crystal	space group	functional	remark	ω_max(Γ) [cm-1]
ZrCsTlSe3	Cmcm	ML-DFT-r2SCAN	without LO-TO splitting	236